Surrogate-model predictions

Compound & Space group & System & Functional & E_bind for Be_Zn^0 + Cl_Se^+ → (Be_Zn–Cl_Se)^+ (energy released on pairing) [eV] \\
\hline
zinc-blende ZnSe & F-43m & Be_Zn-Cl_Se associate & ML-predicted hybrid DFT (HSE06) & 0.1 \\